Machine-learning estimates, not calculations

* In2O3 [Ia-3], Sn migration by the interstitial mechanism, bixbyite, charge +2: surrogate r²SCAN migration barrier 1.38 eV
* ZnO [P63mc], Re migration by the vacancy mechanism, wurtzite, on Zn's site, paired with a vacancy of Zn, charge +3: estimated HSE06 migration barrier 2.26 eV